VPO5(001) surface (P212121), from the bulk band edges by ML-DFT-r2SCAN => E_vac − E_VBM 9.0 eV
SrTeO4(3-11) surface (P-1), from the bulk band edges by ML-DFT-HSE06 => E_vac − E_VBM 7.9 eV
ordered Cd0.5Hg0.5Se(01-12) surface (P3), from the bulk band edges by ML-DFT-HSE06 => E_vac − E_VBM 6.0 eV
strontium bismuth aluminum selenide (Sr2BiAlSe5) (Pnma), (011) face, from the bulk band edges by ML-r2SCAN+rVV10 => E_vac − E_VBM 5.4 eV
C3Se2SCl3O9F9 (R-3), (11-20) surface, from the bulk band edges by ML-DFT-HSE06 => E_vac − E_VBM 8.7 eV
PrLu3Sb5ClO13 (P4/nmm), (103) surface, from the bulk band edges by ML-DFT-r2SCAN (remark: 4f levels left out) => E_vac − E_VBM 5.1 eV
Sr3Al4Fe2Cu6O18 (P3m1), (0001) surface, from the bulk band edges by ML-DFT-HSE06 => E_vac − E_VBM 5.1 eV
post-perovskite ZnGeO3(021) surface, from the bulk band edges by ML-DFT-HSE06 => E_vac − E_VBM 8.9 eV